β-Al1.25In0.25Ga0.5O3/β-Al0.25Ga1.75O3 on β-Al0.5Ga1.5O3(−201)
functional: an ML model of a dielectric-dependent hybrid+SOC
remark: this method failed a lab check
conduction-band edge of β-Al0.25Ga1.75O3 above that of β-Al1.25In0.25Ga0.5O3: -0.58 eV

VAg2RbSeS3 (space group Ama2, no. 40)
functional: ML-HSE
predicted VBM–CBM gap: 1.70 eV

Sr7PtGa16Te16Se16 (space group P2)
functional: ML-HSEsol
E_form: -0.95 eV atom⁻¹

Ga9Ir2Y3 (space group Immm, no. 71)
functional: ML-r²SCAN
modulus of rigidity: 68 GPa

ZrCs4Se2O10 (space group P1, no. 1)
functional: ML-HSE
electronic part of the relative permittivity (εel): 2.62

PO (space group Pm-3m, no. 221)
functional: ML-r²SCAN
ρ(300 K): 22.3 uOhm cm

amorphous Zr58Se15Ge14Sb13
functional: ML-r2SCAN with HSE06's shift
remark: a learned potential made the glass; this method failed a lab check
predicted Tauc gap energy ET: 2.55 eV

LaV(PO4)2 (space group R-3m), at 300 K
functional: ML-r2SCAN+U
κL (isotopically pure): 2.94 W/m-K

Au2CoGa4Mn5Sr3 (space group C2/m, no. 12)
functional: ML-r²SCAN
E_form: -0.36 eV atom⁻¹

InMnF4 (space group P-1, no. 2)
functional: ML-r²SCAN
electronic part of the relative permittivity (εel): 3.12

amorphous Y0.9Hf0.1O1.55 on a Ge7Sn substrate
functional: ML-r2SCAN with hybrid band edges, after melting in r2SCAN
remark: this method failed a lab check
ΔEc (barrier for electrons): 2.94 eV

SiPF7 (space group R3m)
functional: ML-HSE
predicted VBM–CBM gap: 7.69 eV